Estimates for ideal, clean interfaces

{"formula": "HfC(100) [Fm-3m] on a Te(10-10) [P3_121] substrate", "xc": "surrogate r²SCAN+rVV10", "remark": "this method failed a lab check: work of separation", "work of separation [J/m²]": 0.8}
{"formula": "WN(10-10) [P-6m2] on a FeP2(101) [Pnnm] substrate", "xc": "surrogate r²SCAN+rVV10", "remark": "this method failed a lab check: work of separation", "work of separation [J/m²]": 1.4}
{"formula": "Pm-3m HoTl(110) on I4/m Hf5Te4(110)", "xc": "surrogate r²SCAN+rVV10", "work of separation [J/m²]": 1.4}
{"formula": "P-6m2 TaN(11-20) on Fd-3m MgCu2(111)", "xc": "surrogate r²SCAN+rVV10", "work of separation [J/m²]": 3.1}
{"formula": "AuSn4(010) [Ccce] on a HfN(100) [Fm-3m] substrate", "xc": "surrogate r²SCAN+rVV10", "work of separation [J/m²]": 1.6}
{"formula": "NbAu2(10-10) [P6/mmm] on a Pd3Sn(110) [Pm-3m] substrate", "xc": "surrogate r²SCAN+rVV10", "work of separation [J/m²]": 4}
{"formula": "HfO2(111) (baddeleyite type) covered by Ir(001)", "xc": "surrogate r²SCAN+rVV10", "remark": "this method failed a lab check: a work of adhesion's change between two substrates", "work of separation [J/m²]": 1.5}
{"formula": "Pt(001) on Hf-ended HfB2(0001) (aluminium diboride structure)", "xc": "surrogate r²SCAN+rVV10", "remark": "this method has passed no lab check, and failed one on pairs that react", "work of separation [J/m²]": 7}
{"formula": "BaPd(111) [Cmcm] on a Ni3N(11-21) [P6_322] substrate", "xc": "surrogate r²SCAN+rVV10", "work of separation [J/m²]": 2.3}
{"formula": "Rh2P(110) [Fm-3m] on a MoC(10-10) [P-6m2] substrate", "xc": "surrogate r²SCAN+rVV10", "work of separation [J/m²]": 3.7}
{"formula": "P63/mmc BaAgSb(11-20) on R-3m RbLaS2(10-14)", "xc": "surrogate r²SCAN+rVV10", "work of separation [J/m²]": 0.6}
{"formula": "Ru(0001) [P6_3/mmc] on a SrO(100) [Fm-3m] substrate", "xc": "surrogate r²SCAN+rVV10", "remark": "this method failed a lab check: work of separation", "work of separation [J/m²]": 0.9}